Estimates for ideal, clean interfaces

Crystal & Method & Remark & Work of separation per unit area [J/m²] \\
\hline
C49 ZrSi₂ (010) on a rhombohedral CaCO₃ (10-14) substrate & ML-predicted r2SCAN+rVV10 & this method failed a lab check: work of separation & 0.99 \\
tetragonal Nb₃B₂ (100) on a cubic V₃Sb (110) substrate & ML-predicted r2SCAN+rVV10 & - & 5.69 \\
Fm-3m TiN(100) on Immm Na2PtO2(011) & ML-predicted r2SCAN+rVV10 & this method failed a lab check: work of separation & 0.77 \\
I4/mcm CuAl2(211) on Fm-3m Pb(110) & ML-predicted r2SCAN+rVV10 & - & 1.34 \\
Pm-3m CsPbF3(110) on Pnma Sb2Se3(100) & ML-predicted r2SCAN+rVV10 & - & 0.24 \\
orthorhombic TiSi (001) on a wurtz-stannite AgCd₂GaS₄ (100) substrate & ML-predicted r2SCAN+rVV10 & this method failed a lab check: work of separation & 1.22 \\
P63/mmc Tl(0001) on Cmcm CaAg(010) & ML-predicted r2SCAN+rVV10 & - & 1.13 \\
rhombohedral KYS₂ (10-14) on a Nowotny–Juza LiZnP (110) substrate & ML-predicted r2SCAN+rVV10 & - & 0.8 \\